Estimated by a model fitted to DFT

We ran surrogate HSE06 on a Ga atom occupying a Mg site next to Se substituting for O in rock-salt MgO and found that its charge-conserving binding energy for Ga_Mg(+1) + Se_O(+1) → Ga_Mg–Se_O(+2) is -0.17 eV.
We ran ML-predicted HSE06 on the Nb_Zn-Y_Zn complex in wurtzite ZnO (remark: shallow levels aren't counted) and found that its transition level above valence band (+3/+2) is 1.53 eV.
When interstitially diffusing Pt [+1] in rhombohedral LaAlO3 is calculated with surrogate HSE06, the migration barrier is 1.82 eV.
We ran estimated HSE06 on one Be atom in an interstitial position and the O-on-Si substitution on neighbouring sites in 4H-SiC (remark: shallow levels aren't counted) and found that its ε(0/-1) referenced to the valence band edge is 2.97 eV.